Estimates, from a fitted model

ML-estimated Debye temperature θ_D [K]
Ca5P3S0.1O11.9F | 547
Ho2Ta4Mn4O17 (holmium tantalum manganese oxide) | 407
Re-Mo compound Re0.7Mo0.3 | 357
ErBiSe2O | 193
SiAg3Rh | 258
YH3TiTeO7 | 378
Ba-Sr-Pb compound Ba0.2Sr0.8Pb3 | 133
SFe2 | 369